These calculated values have been blurred a little, so none is exact

| Crystal | Symmetry | System | Theory | Remark | Result |
|---|---|---|---|---|---|
| zinc-blende InP | - | N_P-O_P complex | approximate HSE06 | - | +1/0 thermodynamic level (from VBM) 1.77 eV |
| bixbyite Sc2O3 | - | nearest-neighbor pair of Zr substituting for Sc and a N_O substitution | approximate HSE06 | N_O–Zr_Sc(+5) has rearranged away from the named sites; N_O–Zr_Sc(+5) may not be converged | transition level above valence band (+5/+3) 0.66 eV |
| wurtzite GaN | P63mc | zinc on the gallium site paired with a F_i interstitial | approximate HSE06 | Zn_Ga–F_i can rearrange into a lower defect | thermodynamic -1/-2 level above the valence band 1.6 eV |
| HfZrO4 | Pc | Al at a Zr site beside Al substituting for Hf, an ordered alloy | approximate HSE06 | the host may rearrange around Al_Hf–Al_Zr(0) | transition level above valence band (0/-2) 1.59 eV |
| alpha-Ge | - | vacancy on the Ge sublattice and substitutional Sb on the Ge site on neighbouring sites | approximate HSE06 | - | energy of the 0/-1 transition above the valence band top -0.27 eV |
| MgO | Fm-3m | single B atom replacing Mg paired with F substituting for O at nearest-neighbour distance | approximate HSE06 | B_Mg–F_O can rearrange into a lower defect | transition level above valence band (+2/+1) 4.51 eV |
| monoclinic HfO2 | - | Ca on the Hf sublattice directly beside an empty O lattice site | approximate HSE06 | the host may rearrange around Ca_Hf–v_O(+2); a lower state of Ca_Hf–v_O(+2) may be missing | (+2/0) level measured from the valence band maximum 1.36 eV |
| HfSiO4 | I41/amd | N_O-Si_Hf complex | approximate HSE06 | - | position of the -2/-3 level above the VBM 6.11 eV |